Predictions of a model fitted to DFT for known or invented materials (not calculations)

Ba2LaCl7 [P21/c], (001) surface, from the bulk band edges by ML-r2SCAN+rVV10 => IP 6.85 eV
Li2GaAlSe4 (1 0 1) [I-42m], from the bulk band edges by ML-HSE06 => IP 6.31 eV
CoLi2SbS4 (1 0 2) [I-42m], from the bulk band edges by ML-HSE06 => IP 6.13 eV
NdSCl [P21/c], (10-1) surface, from the bulk band edges by ML-r2SCAN+rVV10 (remark: 4f levels left out) => IP 6.11 eV
BaAgSeF (1 0 0) [P4/nmm], from the bulk band edges by ML-r2SCAN+rVV10 => IP 4.16 eV
Ge11Te2S16 [Cm], (111) surface, from the bulk band edges by ML-HSE06 => IP 5.88 eV
CuSnF6 (1 0 0) [C2/c], from the bulk band edges by ML-r²SCAN => IP 8.61 eV
KLiPrNbO5 (1 0 1) [P4/nmm], from the bulk band edges by ML-r²SCAN (remark: 4f levels left out) => IP 4.78 eV
discandium trisulfide (0 1 0) [C2/m], from the bulk band edges by ML-r²SCAN => IP 5.63 eV
TlMoF4 [C2/c], (310) surface, from the bulk band edges by ML-r2SCAN+U => IP 5.94 eV
Th2N2Te (10-11) [P-3m1], from the bulk band edges by ML-HSE06 => IP 4.49 eV
Mg2CO4 [P4322], (001) surface, from the bulk band edges by ML-r²SCAN => IP 6.98 eV
BaY6Mg2O12 (10-10) [P-6], from the bulk band edges by ML-HSE06 => IP 5.95 eV
Ba2Cu2VO2S2 (1 0 3) [I4/mmm], from the bulk band edges by ML-r²SCAN => IP 2.91 eV
gold trisulfide (0 0 1) [Imm2], from the bulk band edges by ML-r2SCAN+rVV10 => IP 5.60 eV
trigonal chromic sulfide (10-10), from the bulk band edges by ML-HSE06 => IP 6.59 eV
lead disulfide (1 1 1) [Fd-3m], from the bulk band edges by ML-r²SCAN => IP 5.51 eV
rubidium iodide (1 1 0) [Pm-3m], from the bulk band edges by ML-r2SCAN+rVV10 => IP 5.39 eV
KAu3SeS (11-20) [P3m1], from the bulk band edges by ML-r2SCAN+rVV10 => IP 4.99 eV
Ba7RaAu12O26 (1 3 2) [P-1], from the bulk band edges by ML-HSE06 => IP 6.00 eV
Ti9Sn8S21O5 (1 1 0) [Pm], from the bulk band edges by ML-HSE06 => IP 5.55 eV
PbHg8Zn7O16 [Pmmn], (010) surface, from the bulk band edges by ML-r²SCAN => IP 4.95 eV
Na2CuN2O4F6·2H2O (1 0 -1) [P21/c], from the bulk band edges by ML-r²SCAN => IP 6.75 eV
Ba6Mg2Nb4SiHg4O22 (1 0 0) [P-1], from the bulk band edges by ML-HSE06 => IP 5.72 eV